Estimates, from a fitted model

# ML-estimated hardness [GPa]; ML-estimated average atomic volume [Å³]
Cr2Ca3B20 26.8 9.24
KPd 0.95 29.1
HfZrTaTiNbSe5 4.43 19.39
Ti2CNi 8.1 12.29
Ti0.08V0.92C 32.1 9.40
Yb4P6Ru7 8.3 15.38
Cu2.02Zn0.91Sn1.04S1.82Se2.18 2.78 21.6
LiP3Te2O12 5.3 12.97